Surrogate-model predictions for known or invented materials (not first-principles results):

1. AlBe2SbTe2 (Imm2): ML-r2SCAN+rVV10 conduction-band effective mass 0.39 m_0
2. AlBe7RbTe16Zn7 (P-4m2): ML-r2SCAN+rVV10, without spin-orbit coupling, over all directions conduction-band effective mass 0.40 m_0
3. Sr4Ni3O9 (P321): ML-r2SCAN+U conduction-band effective mass 8.1 m_0
4. C11H11NO5 (P-1): ML-r2SCAN+rVV10 conduction-band effective mass 7.4 m_0